At the ML-r2SCAN level, F solute in Mo at 400 K shows a free energy change per solute atom on segregation from the bulk to grain boundaries of -2.68 eV.